KSrLaF6 (space group P-6) was studied in ML-r²SCAN shifted to the HSE06 gap, where its onset of direct absorption at 10 per μm equals 9.65 eV.
Ca2(SeO3)F2 (space group Pnma) (for T = 300 K) was studied in ML-r²SCAN+U, where its heat capacity weighted anharmonic linewidth percent of frequency equals 2.59.